Machine-learning estimates, not calculations

| Compound | Method | Remark | Interfacial work of separation [J/m²] |
|---|---|---|---|
| hexagonal CdS(10-10) with a cubic VN(100) overlayer | estimated r2SCAN+rVV10 | this method failed a lab check: work of separation | 0.65 |
| orthorhombic InS(010) with a cubic NiAl(110) overlayer | estimated r2SCAN+rVV10 | this method failed a lab check: work of separation | 1.61 |
| LiCl(001) covered by TiAl(101) | estimated r2SCAN+rVV10 | this method failed a lab check: a work of adhesion's change between two substrates | 0.37 |
| tetragonal K2PdCl4(201) with a cubic Cs2TeCl6(110) overlayer | estimated r2SCAN+rVV10 | - | 0.33 |
| R-3m LaCuO2(01-12) on P42/mnm GeO2(100) | estimated r2SCAN+rVV10 | - | 0.57 |
| C40 NbGe2(10-10) with a cubic Sr3SnO(100) overlayer | estimated r2SCAN+rVV10 | - | 1.84 |
| cubic Pd3Sn(100) with a cubic TiIr3(110) overlayer | estimated r2SCAN+rVV10 | - | 4.42 |
| TiN(001) on SrMoO4(112) (scheelite structure) | estimated r2SCAN+rVV10 | this method failed a lab check: a work of adhesion's change between two substrates | 0.75 |
| trigonal Mg4Ta2O9(0001) with a hexagonal Pt2B(10-10) overlayer | estimated r2SCAN+rVV10 | this method failed a lab check: work of separation | 0.97 |
| L12 NbRh3(110) with an orthorhombic Cu2SnTe3(010) overlayer | estimated r2SCAN+rVV10 | - | 2.5 |
| anti-ThCr2Si2-type La2BiO2(101) with a tetragonal Sr2Nb5O9(001) overlayer | estimated r2SCAN+rVV10 | - | 1.1 |
| HfGeO4(112) covered by Zn(0001) | estimated r2SCAN+rVV10 | this method failed a lab check: a work of adhesion's change between two substrates | 1.08 |
| hexagonal MgB2(10-11) with a pyrite-type PdSb2(111) overlayer | estimated r2SCAN+rVV10 | - | 2.16 |
| cubic CoAl(110) with a hexagonal Zr5Al3C(0001) overlayer | estimated r2SCAN+rVV10 | - | 3.63 |
| tetragonal InGaSb2(001) [zincblende (100)] with a hexagonal Ru(10-10) overlayer | estimated r2SCAN+rVV10 | this method failed a lab check: work of separation | 2.9 |
| WSi2(101) covered by Al(001) | estimated r2SCAN+rVV10 | this method has passed no lab check, and failed one on pairs that react | 2.66 |